ML-r²SCAN predicts that MgPd3In3 intermetallic (space group R-3m) has an interband ε2 (5 eV) of 5.8.